Ba2NiAgIr6 in Fm-3m / ML-r2SCAN / resistivity times mean free path 16.0 ×10⁻¹⁶ Ω m²
CaNi3Ge2 in P-42_1m / ML-r2SCAN / resistivity times mean free path 13.1 ×10⁻¹⁶ Ω m²